Throughout this document, values are a machine-learned model's estimates of what the named functional would produce, not calculations or measurements. Some random noise has been added.

We consider the interface between Ag(111) and Ni2B(112) containing N at a dose of 2.8e14 cm^-2 (remark: not checked against measurements), for which the surrogate r²SCAN impurity-modified work of separation is 1.49 J/m².
The short answer is that the surrogate HSE neutral binding energy (referenced to the two isolated neutral defects, positive if pairing is favoured) for the first-neighbour pair formed by Si at a site normally held by Te and a single Y atom replacing Te in single-layer MoTe2 is 1.3 eV.
According to surrogate HSE, the association energy for neutral pair from neutral constituents (isolated defects minus complex) for interstitial Hf next to interstitial Mn in MgO (Fm-3m) equals 4.8 eV.
For the binding energy (positive if they attract) (between neutral defects) of Hf at the Ti position paired with vanadium at an interstitial site in rutile titanium(IV) oxide, surrogate HSE yields 0.7 eV.
Evaluating the total binding energy (neutral cluster relative to all its separate neutral parts, positive if bound) for a vacant site bordered by three Mg and one Sn in substitutional positions in diamond cubic Si (Fd-3m) with surrogate HSE gives 5.85 eV.
With the surrogate r2SCAN+rVV10 functional, the work of separation after relaxation for Tl(0001)/MgF2(101) with Si at a coverage of 1/3 ML between film and substrate (remark: this method failed a lab check: a work of adhesion's change between two substrates) works out to 0.3 J/m².
For Cd on Si's site next to Mo on Si's site in diamond cubic Si (Fd-3m), surrogate HSE gives the binding energy (positive if they attract) (between neutral defects) as about 0.0 eV.
Surrogate r2SCAN+rVV10 puts the separation energy per unit area (after relaxation, impurity kept on the side that minimizes the energy) for Co(0001) on rutile-type TiO2(100) with 1.4e15 N atoms per square centimetre trapped beneath the film (remark: this method failed a lab check: a work of adhesion's change between two substrates) at 0.37 J/m².
The table lists the surrogate r²SCAN segregation energy (dopant energy at the best interface site minus that inside the semiconductor) for In on Ge(110) with Te on a host lattice site at the interface (remark: an idealized interface) as about -2.5 eV.
If surrogate HSE is used for Mo_Cd–Naᵢ in zinc-blende CdTe (No. 216), the resulting E_bind (> 0 is attractive) for neutral defects is 0.4 eV.
Using surrogate r²SCAN, we find that the interfacial work of separation (both surfaces relaxed, impurity retained by the one that binds it more strongly) for Ta(110) in contact with YOF(0001) across an interface containing a sheet density of 3.2e14 Mg atoms per cm² (remark: not checked against measurements) is about 0.6 J/m².
If surrogate r²SCAN is used for the Al interstitial at the interface that Si(110) forms with NbGe2 (CrSi2 type) (remark: an idealized interface), the resulting interface segregation energy (referenced to the dopant inside the semiconductor, negative if the best interface site attracts it) is -2.6 eV.
Within surrogate r²SCAN, the segregation energy (final minus initial energy as the dopant leaves the semiconductor interior for the best interface site) for the As-on-Si substitution at the Si(111) face beneath a layer of Os (hcp) (remark: an idealized interface) comes to about -0.7 eV.
Applied to a dopant-vacancy complex of composition Be4V in Si with a single Hf interstitial attached, surrogate HSE gives the capture energy (drop in energy on adding one neutral interstitial to the neutral cluster) as 2.4 eV.
The surrogate HSE binding energy (positive if they attract) (between neutral defects) for the Sc_B-Pd_B complex in cubic boron arsenide (No. 216) is 0.8 eV.
In the case of Sc on Cu's site next to interstitial Zr in Cu2O (Pn-3m), the complex binding energy for neutral defects (isolated defects minus complex) from surrogate HSE is 2.4 eV.
The predicted relaxed film-substrate work of separation for Au(111) on TaSi2(11-21) with C impurities at 5.2e14 cm⁻² where the two meet (remark: not checked against measurements), using surrogate r²SCAN, is 1.3 J/m².
For a single Ti interstitial placed at the Re-on-Si(111) interface (remark: an idealized interface), the dopant segregation energy (positive if the dopant prefers the semiconductor interior to every interface site) at the surrogate r²SCAN level of theory is -1.03 eV.
